ML-r2SCAN+rVV10 gives Hf3Ta2Te2O9 (P4/ncc) a shear modulus of 57 GPa.

ML-r2SCAN+rVV10 with HSE06 band edges predicts that an YGa2(0001) contact on CoF2(110) (remark: this method failed a lab check) has a Φ_Bn of 2.10 eV.

ML-r2SCAN with HSE06's shift gives amorphous TiHfAlOx (Ti:Hf:Al = 41:34:25) (remark: a learned potential made the glass; this method failed a lab check) an estimated E_g (Tauc) of 4.24 eV.

ML-HSE predicts that C15H18O3S(100) (P21) (from the bulk band edges) has a VBM depth below vacuum of 5.84 eV.

ML-HSE06+D3 predicts that AgInSeS (Cc) (remark: without LO-TO splitting) has a maximum zone-center phonon frequency (no LO-TO splitting) of 326 1/cm.

ML-r²SCAN gives amorphous Mg-Si-Y-O-N (cation ratio Mg:Si:Y = 44:43:13, N/(N+O) = 0.47) (remark: a learned potential made the glass) a static dielectric constant of 11.0.

an ML model of a dielectric-dependent hybrid + SOC gives the junction between LaAlO3 and LaScO3 on a (001) LaAlO3 substrate (remark: this method failed a lab check) a conduction band offset E_c(LaScO3) − E_c(LaAlO3) of 0.58 eV.

ML-r²SCAN predicts that BaSrY2Bi2O8 (R-3m) has an orientation-averaged linear expansion coefficient α(300 K) of 8.0 10⁻⁶/K.

ML-r2SCAN+rVV10 gives bilayer AlSe (remark: this method failed a lab check) an energy per unit area required to separate the layers of 0.224 J m⁻².

ML-r2SCAN+rVV10 predicts that Li2PrO3 (C2/c) has an electron band mass of 1.59 mₑ.

ML-r²SCAN gives Y21Mg5Zr3Pt4 (Pm) a Drude plasma energy ħΩ_p of 1.27 eV.

ML-GGA-PBEsol predicts that YZr3Co3CuSi2 (I-4m2) has an enthalpy of formation of -0.58 eV atom⁻¹.

ML-r²SCAN gives amorphous Fe–Ni–B (54 at.% Fe, 39 at.% Ni and 7 at.% B) (remark: a learned potential made the glass) a density of 8.03 g cm⁻³.

ML-r2SCAN+rVV10 with HSE06 band edges gives the ScAlN2(010) [wurtzite (10-10)]/SiSe2(010) heterojunction a valence band offset E_v(ScAlN2) − E_v(SiSe2) of 1.29 eV.

ML-HSE gives K9AcIn3As7 (I4/mcm) an estimated band-gap energy of 1.26 eV.

ML-r²SCAN gives Al2O3 with a BaNi metal gate (remark: a learned potential made the glass; this method failed a lab check) an effective work function of 3.26 eV.